Machine-learning estimates, not calculations

With ML-estimated r2SCAN+rVV10, we obtain for P42/mnm CoF2(110) on a P42/mnm SnO2(110) substrate a work of separation of 2.1 J/m².
With ML-estimated r2SCAN+rVV10, we obtain for Fm-3m Ag(111) on a Pm-3m LuPd(111) substrate a work of separation of 2.3 J/m².